| Compound | Space group | Theory | Static relative permittivity |
|---|---|---|---|
| Pb₃O₂(OH)Cl | Pmc2₁, orthorhombic | ML-r2SCAN | 20.9 |
| Sc₂CrF₉ | P3̄m1, trigonal | ML-r²SCAN+U and HSE06 | 6.23 |